Approximate values: calculated results with some random noise added.

With approximate HSE06, the metastable transition level above valence band (+1/0) for the complex formed by a C atom occupying an O lattice site and a vacant O site in monoclinic Ga₂O₃ is 2.7 eV.
Using approximate HSE06, we find that the metastable transition level above valence band (+3/+2) for the complex formed by a Ba atom occupying a Hf lattice site and a S atom occupying an O lattice site in baddeleyite-type HfO₂ is 0.8 eV.
With the approximate HSE06 functional, the metastable transition level above valence band (+2/+1) for a C atom occupying an O lattice site in corundum (Al₂O₃) works out to 2.6 eV.
For a system consisting of C on O's site next to N on O's site in HfZrO4 (Pc, an ordered alloy) (remark: a level of C_O–N_O may be missing), the approximate HSE06 metastable transition level above valence band (-2/-3) is about 3.25 eV.
Within approximate HSE06, the metastable transition level above valence band (-1/-2) for the complex formed by a C atom occupying an O lattice site and an Y atom occupying a Hf lattice site in monoclinic HfO₂ (#14) comes to 3.31 eV.
With approximate r2SCAN, the metastable transition level above valence band (-1/-2) for a vacant La site in hexagonal La₂O₃ (#164) (remark: the host may rearrange around v_La(-1)) is about 1.1 eV.
With exchange and correlation described by approximate r2SCAN, the metastable transition level above valence band (+1/0) for the complex formed by a N atom occupying an O lattice site and a S atom occupying an O lattice site in beta-Ga₂O₃ is about 2.16 eV.
For the complex formed by a C atom occupying an As lattice site and a vacant As site in zincblende AlAs (#216), approximate r2SCAN gives the metastable transition level above valence band (0/-1) as about 1.14 eV.
For Sn on Si's site next to a vacancy of Si in α-quartz SiO2 (P3221) (remark: Sn_Si–v_Si(-4) may not be converged; Sn_Si–v_Si can rearrange into a lower defect), we find the approximate r2SCAN metastable transition level above valence band (-3/-4) to be 4.51 eV.
We consider Ti on Si's site next to interstitial O in 4H-SiC (P63mc), for which the approximate r2SCAN metastable transition level above valence band (-1/-2) is 1.66 eV.
Next is Ca on Zr's site next to Sc on Zr's site in monoclinic ZrO2 (P21/c), where approximate HSE06 puts the metastable transition level above valence band (-2/-3) at 1.3 eV.
Applied to the complex formed by a Zn atom occupying a Ga lattice site and a vacant Sb site in cubic GaSb, approximate r2SCAN gives the metastable transition level above valence band (0/-1) as about 0.7 eV.
For the complex formed by Ga on the Zn site and the O self-interstitial in ZnGaInO₄ (#10, an ordered alloy), the metastable transition level above valence band (0/-1) expected from approximate r2SCAN is about 0.42 eV.
